A fitted model's guesses (not simulated directly)

| compound | symmetry | system | theory | remark | result |
|---|---|---|---|---|---|
| As2Au4O5(010) | Pnna, orthorhombic | - | ML-DFT-r2SCAN | - | VBM depth below vacuum 5.74 eV |
| CoAl(110) bonded to K-terminated cubic perovskite-type KMgF3(001) | - | - | ML-r²SCAN+rVV10 | this method failed a lab check | W_sep 0.27 J/m^2 |
| NaNbTe2 | P63/mmc | temperature: 300 | ML-r²SCAN+rVV10 | - | lattice contribution to the thermal conductivity at 300 K (directional average, single isotope per element, r2SCAN + BTE) 5.3 W/m·K |
| YS/Si(110) stack | - | - | ML-DFT-r2SCAN | - | interface energy 0.79 J/m^2 |